Formula & Space group & Case & Method & Remark & Result \\
\hline
tetragonal Nd₄Si₂O₇S₃(100) surface & I4₁/amd & - & ML-r2SCAN & 4f levels left out & ionization potential 5.41 eV \\
monoclinic Y₂CaF₈(401) surface & C2/m & - & ML-r2SCAN & - & surface energy 0.56 J/m2 \\
monoclinic V₆ZrP₄ & C2/m & neutral Zr vacancy, Zr-rich & ML-r2SCAN & - & formation energy 3.35 eV \\
silver containing dissolved mercury at 900 kelvin & - & - & ML-r2SCAN & - & free energy of segregation to grain boundaries -0.12 eV \\
triclinic GdY₃O₄Br₄ & P1̄ & - & ML-r²SCAN+rVV10 & - & electron effective mass 10.1 m_e \\
Zn₃Al/a-Al₂O₃ & - & - & ML-r2SCAN & a learned potential made the glass & unrelaxed work of separation 1.06 J/m² \\
tetragonal Cu₂MgSc₃(102) surface & P4/mmm & - & ML-PBEsol & - & work function 3.52 eV \\
P6222 TaGe2(10-10) on Fm-3m ZrC(100) & - & - & ML-r²SCAN+rVV10 & this method failed a lab check & work of separation 2.53 J/m² \\
Ba0.5Pb0.5ZrO3/SrHf0.5Sn0.5O3 on BaTiO3(001) & - & - & an ML model of a dielectric-dependent hybrid with spin–orbit coupling & this method failed a lab check & hole barrier from the first layer into the second 1.30 eV \\
niobium diselenide/single-layer bismuth telluride & - & - & ML-r²SCAN+rVV10 & - & unrelaxed work of separation 0.28 J/m² \\
hexagonal NbPuSb₂ & P6̄m2 & - & ML-r2SCAN & - & shear modulus 45.5 GPa \\
vanadium ditelluride/single-layer zirconium triselenide & - & - & ML-r²SCAN+rVV10 with HSE06 band edges & this method failed a lab check & electron barrier 0.42 eV \\
non-crystalline Hf-Sr-Nb-O (cation ratio Hf:Sr:Nb = 48:30:22) & - & - & ML-r2SCAN & a learned potential made the glass & static dielectric constant 16.8 \\
non-crystalline Si₂₁.₅Y₁₇.₆O₄₄.₅N₁₆.₅ & - & - & ML-HSE06 & a learned potential made the glass & estimated gap with tail states 4.51 eV \\
trigonal IrKTeO₆ & P312 & - & ML-r2SCAN & - & electron effective mass 10.0 m_e \\
monoclinic Ta₄ScC₄(312̄) surface & C2/m & - & ML-r2SCAN & - & work function 3.69 eV \\